{"compound": "V-Sn-Pd-W compound VSnPd6W", "space_group": "P-31m", "method": "ML-r2SCAN meta-GGA", "electron-phonon resistivity at 300 K [uOhm cm]": 48}
{"compound": "barium nickel germanide (BaNi2Ge2)", "space_group": "P63/mmc", "method": "ML-r2SCAN meta-GGA", "electron-phonon resistivity at 300 K [uOhm cm]": 28.0}